Crystal & Symmetry & Functional & Bulk modulus B [GPa] \\
\hline
GeGa2 & Fddd & ML-r2SCAN meta-GGA & 63 \\
Sr8Mg4Ge3Bi & #107 & ML-r2SCAN meta-GGA & 30.2 \\
Zr4Ge2Bi & #64 & ML-r2SCAN meta-GGA & 114 \\
Li6AcSb3 & P63/m & ML-r²SCAN+rVV10 & 34.9 \\
Mg2In4ZrSiN8 & #31 & ML-r2SCAN meta-GGA & 148 \\
ScAuS2 & #57 & ML-r2SCAN meta-GGA & 63 \\
NdOsB4 & #55 & ML-r2SCAN meta-GGA & 231 \\
C8H6Cl4 & P-1 & ML-r²SCAN+rVV10 & 11.3 \\